Estimates, from a fitted model

For each compound: ML-estimated band gap [electron volts]; ML-estimated bulk modulus [GPa]
RbGd3Te2H6O9 3.2 51
GaAs₀.₈₄Bi₀.₁₆ 0.57 72
InSbSr₂Te₅ 1.2 32.9
Gd₂PRbS₇ 2.9 37.2
B₈Ge₁₇Mn₁₂O₅₈ 3.9 128
Cd₀.₉₈Tl₀.₀₂Te 1.5 40.7
CuP₁₅ 1.3 30.0
CuDyEuTe₃ 1.2 38.5
Bi₀.₈₉Dy₀.₁₁AsO₄ 3.6 96
K3Te20Al3Si7 1.6 19.5
As₄Cs₃Se₈Tl 1.6 15.9
ZrSc6SnCu6O18 2.2 182
Cs₀.₅Na₀.₅GaS₂ 3.7 30.3
Ge₂Rb₂S₆Zn 3.1 22.1
CdMo₃O₁₂Ti 2.9 60
GaAs₀.₉Bi₀.₁ 0.8 73
Cu₂MnSi₀.₉₄Sn₀.₀₆S₄ 2.5 85
Co₂O₁₃V₄ 1.4 60